Estimates, from a fitted model

# ML-estimated lattice thermal conductivity [W/(m K)]; ML-estimated θ_D [K]; ML-estimated energy of formation [eV/atom]
Ta₇.₉Ni₁.₁P₄ | 8.5 347 -0.73
ZnSb₂Se | 2.48 210 -0.31
Tl₄GeSe₄ | 0.354 113 -0.40
RuGa₀.₁₉Sb₂Te₀.₈₁ [#204] | 1.36 248 -0.30
Eu₀.₉₄Cr₃.₉₆Sb₁₂.₀₈Te₀.₀₄ | 1.42 243 -0.22
La₆Ga₃Ag₃AsPd₃ | 1.59 205 -0.72
YCoSeO | 3.89 265 -2.1
Yb₀.₉₅Zr₀.₀₅PdCu₄ | 3.17 290 -0.30
Eu₀.₂₄Ca₀.₇₂Fe₄Sb₁₁.₉₄ | 1.45 287 -0.20
EuAl₂Cd₂ | 3.72 244 -0.32
LuPtSn | 4.05 243 -1.1
BeSiP₂ | 86 657 -0.50
Ce₂I₃N | 1.69 153 -1.9
Sr0.846Ce0.094Fe4Sb12.08 | 1.60 291 -0.20
Rh₀.₃Cu₂.₇SnP₇ | 4.61 408 -0.21
Ba₂Ca₃P₄ | 1.82 295 -1.3